Values estimated by a neural network for known or invented materials (not first-principles results):

Crystal & Space group & Case & Method & Remark & (1+/0) CTL above the VBM [eV] \\
\hline
Al$_{2}$InAs$_{3}$ & Cc, #9 & vanadium at the In position & ML-r2SCAN+rVV10 with HSE06 band edges & further charges may be stable & 0.01 \\
LaF$_{3}$ & P6$_{3}$/m, #176 & Se$_\text{F}$ & ML-DFT-HSE06 & further charges may be stable & 3.98 \\
stannite SnHgCu$_{2}$S$_{4}$ & - & Sb$_\text{Sn}$ & ML-r2SCAN with HSE06 band edges & further charges may be stable & 0.64 \\
SnMg$_{6}$O$_{8}$ & Fm-3m, #225 & O$_\text{i}$ & ML-DFT-HSE06 & further charges may be stable & 1.23 \\